Au14Pt10HfYBa4 (space group Pmmn, orthorhombic) by ML-r2SCAN -> estimated band gap 0.00 eV